formula, space group, theory, surface energy [J/m^2]
Sr2InSn(010), P21/m, ML-DFT (r2SCAN), 0.55